Estimated by a model fitted to DFT

We ran ML-estimated HSE06 on the Te-Li pair (Te_O–Li_Si) in alpha-quartz SiO2 and found that its E_bind ((Li_Si–Te_O)• from Li_Si× + Te_O•, positive = bound) is 7.77 eV.